Crystal; Space group; Case; Functional; Remark; (+/0) defect level above the top of the valence band [eV]
hexagonal neodymium heptatantalate (NdTa7O19); No. 188; native neodymium interstitial; ML-r²SCAN with HSE06 band edges; "further charges may be stable; 4f levels left out"; 4.20